| crystal | space group | theory | bulk modulus [GPa] |
|---|---|---|---|
| ScAlPt | P4/nmm | ML-DFT-r2SCAN | 128 |
| SnAg2LaSi | I4mm | ML-DFT-r2SCAN | 85 |
| Al3SnIr2 | Cmmm | ML-DFT-r2SCAN | 151 |
| NbRu2Ga3 | P6/mmm | ML-DFT-r2SCAN | 191 |
| BaLaZr2Zn | Im-3m | ML-DFT-r2SCAN | 40.6 |
| CaGeS2 | P4/mmm | ML-r²SCAN+rVV10 | 68 |
| GaO3H2 | P-43m | ML-r²SCAN+U+rVV10 | 93 |
| FeY2B6 | Pbam | ML-DFT-r2SCAN | 190 |
| Ac8NbN6 | R-3 | ML-r²SCAN+rVV10 | 55 |
| Ba2LaCd11Si3GePd4 | Pmm2 | ML-DFT-r2SCAN | 68 |
| PdNi4Ti | F-43m | ML-DFT-r2SCAN | 214 |
| Ga4ZnCuNbTi | P-42m | ML-DFT-r2SCAN | 130 |
| Sc8P4Te3 | C2/m | ML-DFT-r2SCAN | 77 |
| Rh2MnMo | P-3m1 | ML-DFT-r2SCAN | 216 |
| Au5Ga6Al10Ca3 | Cmmm | ML-DFT-r2SCAN | 86 |
| SmRhNi | I41md | ML-DFT-PBEsol | 136 |
| Li8Cd4Sn4S15 | Pm | ML-DFT-r2SCAN | 34.6 |
| PtCo2Ti2 | P4/mbm | ML-DFT-r2SCAN | 186 |
| ZrSn6O8 | F-43m | ML-r²SCAN+rVV10 | 35.9 |
| Ga2PdNiLa | I-4m2 | ML-DFT-r2SCAN | 100 |
| Pd3Ir2Ni2MgY2 | P4mm | ML-DFT-r2SCAN | 145 |
| Au5Pt3Bi6Sr2 | R-3m | ML-DFT-r2SCAN | 77 |
| Li5TlC12(BGa4)2 | P-3m1 | ML-r²SCAN+rVV10 | 97 |
| BaLa2NiS5 | I4/mcm | ML-DFT-r2SCAN | 63 |
| Mg4Pd3Si | Pmm2 | ML-DFT-r2SCAN | 85 |
| AuAsO3 | C2/m | ML-DFT-r2SCAN | 123 |
| Fe9Cd3O16 | Cc | ML-r²SCAN+U | 161 |
| Pt7OsZn7TaLa7 | Pnma | ML-DFT-r2SCAN | 96 |
| Ca2Au5Ga5 | Pmmm | ML-DFT-r2SCAN | 91 |
| U4CaTe4 | R-3m | ML-r²SCAN+rVV10 | 54 |
| Co4Cr2MnNb | I4/mmm | ML-DFT-r2SCAN | 179 |
| Mn2IrPd2 | Cmmm | ML-DFT-r2SCAN | 171 |